Estimated by a model fitted to DFT

Within ML-estimated r2SCAN+rVV10, Os(0001) on MgWO4(010) (wolframite structure) (remark: this method failed a lab check: a work of adhesion's change between two substrates) is found to have a work of separation of 1.03 J/m².

Within ML-estimated r2SCAN+rVV10, hexagonal Mg(0001) grown on FeB-type ZrGe(010) is found to have a work of separation of 1.7 J/m².

Within ML-estimated r2SCAN+rVV10, hexagonal C(0001) grown on cubic YPt3(111) is found to have a work of separation of 0.69 J/m².

tetragonal Nb5Te4(100) grown on bcc Mo(100) was studied in ML-estimated r2SCAN+rVV10, where its work of separation equals 2.11 J/m².

Within ML-estimated r2SCAN+rVV10, WC-type MoP(0001) grown on hexagonal CdSe(0001)A (remark: this method failed a lab check: work of separation) is found to have a work of separation of 2.9 J/m².

Within ML-estimated r2SCAN+rVV10, P63/mmc PtSb(10-11) on C2/m Y2Si2O7(110) (remark: this method failed a lab check: work of separation) is found to have a work of separation of 0.81 J/m².

rhombohedral InF3(10-11) grown on rhombohedral TlSbTe2(0001) was studied in ML-estimated r2SCAN+rVV10, where its work of separation equals 0.53 J/m².

Within ML-estimated r2SCAN+rVV10, hexagonal TaB2(10-11) grown on orthorhombic BaAg2(011) is found to have a work of separation of 1.47 J/m².